These calculated values have been blurred a little, so none is exact

Q: What does approximate HSE06 give for C at a site normally held by O immediately neighbouring one Sn atom in place of a host In atom in bixbyite In2O3 (remark: C_O–Sn_In(+7) has rearranged away from the named sites; C_O–Sn_In(+7) may not be converged; C_O(+6) may not be converged)?
A: The binding energy (positive if they attract) (C_O(+6) + Sn_In(+1) → C_O–Sn_In(+7)) is -2.3 eV.

Task: estimate the approximate HSE06 result for the indium vacancy beside silicon substituting for indium in zinc-blende InP (F-43m) (remark: Si_In–v_In can rearrange into a lower defect; v_In can rearrange into a lower defect).
Answer: stabilization energy of the pair in Si_In(+1) + v_In(-2) → Si_In–v_In(-1) 0.94 eV

Task: estimate the approximate HSE06 result for a complex of an Al_Ti substitution and a H interstitial in tetragonal SrTiO3 (remark: sensitive to the host's soft mode; the perfect host can distort, which the reference lacks).
Answer: equilibrium binding energy at mid-gap -0.07 eV

Q: What does approximate HSE06 give for F on the O sublattice with a single C atom replacing O as its nearest neighbour in HfO2 (Pca21)?
A: The energy lowering upon pairing, C_O(+1) + F_O(+1) → C_O–F_O(+2) is 0.35 eV.

Task: estimate the approximate HSE06 result for the C_i-C_i pair in diamond (C).
Answer: stabilization energy of the pair in C_i(0) + C_i(+1) → C_i–C_i(+1) 6.11 eV

Q: What does approximate HSE06 give for Al on Hf's site next to Ga on Hf's site in Hf0.5Zr0.5O2 in hafnia's polar orthorhombic form, with Hf and Zr in alternate (001) planes (remark: some electrons of Al_Hf–Ga_Hf(-4) may be the host's own; Al_Hf–Ga_Hf(-4) may not be converged; some electrons of Ga_Hf(-3) may be the host's own; the host may rearrange around Ga_Hf(-3))?
A: The association energy for Al_Hf(-1) + Ga_Hf(-3) → Al_Hf–Ga_Hf(-4) is 0.63 eV.

Task: estimate the approximate HSE06 result for boron at a silicon site paired with titanium in place of one silicon atom in β-Si3N4.
Answer: binding energy of the -2 complex -0.05 eV

Q: What does approximate HSE06 give for a complex of a magnesium atom occupying a silicon site and an extra, interstitial potassium atom in quartz (SiO2) (P3221)?
A: The energy gain upon Mg_Si(-1) + K_i(+1) → Mg_Si–K_i(0) is 1.92 eV.

Task: estimate the approximate HSE06 result for a complex of Al substituting for Ge and B on the Ge site in diamond-cubic Ge.
Answer: neutral-state association energy 0.42 eV

Q: What does approximate HSE06 give for the Al_Zr-F_O complex in monoclinic ZrO2?
A: The binding energy, neutral complex from neutral partners is 4.93 eV.

Task: estimate the approximate HSE06 result for the Ge_Al-Ge_Al pair in alpha-Al2O3.
Answer: E_B (neutral) 1.79 eV

Task: estimate the approximate HSE06 result for Te occupying one Si site as a nearest neighbour of Al occupying one Si site in silicon.
Answer: binding energy with the Fermi level at the conduction band's bottom 0.95 eV

Q: What does approximate HSE06 give for N on the O sublattice and In at a site normally held by Sn side by side in α-SnO?
A: The Fermi-level-dependent binding energy at the conduction band's bottom is -0.24 eV.

Q: What does approximate HSE06 give for a vacancy on the O sublattice with the O vacancy as its nearest neighbour in quartz-type GeO2?
A: The neutral binding energy is -0.06 eV.

Task: estimate the approximate HSE06 result for Se on S's site next to a vacancy of Mo in 2H-MoS2 (P63/mmc).
Answer: E_B (neutral) 0.47 eV

Q: What does approximate HSE06 give for a complex of a single Ge atom replacing Si and substitutional Sc on the Si site at nearest-neighbour separation in 4H-SiC (P63mc)?
A: The energy released by the reaction Ge_Si(0) + Sc_Si(-1) → Ge_Si–Sc_Si(-1) is -0.24 eV.